# Neural-network predictions for materials that may not exist

Within ML-DFT (r2SCAN), the (1 0 1) K2O4S surface (No. 70) is found to have a predicted surface band gap of 5.1 eV.
the (1 1 0) CrGeO6Ru surface (No. 102) was studied in ML-r²SCAN+U, where its predicted surface band gap equals 0.2 eV.